Estimates from a network trained on simulations for known or invented materials (not first-principles results):

- Mg4VNbN6 [C2], (10-1) surface: ML-r2SCAN surface energy per unit area 1.1 J/m²
- orthorhombic BLaRh₂S₂ [Cmm2, no. 35]: ML-r2SCAN free-carrier plasma frequency 1.9 eV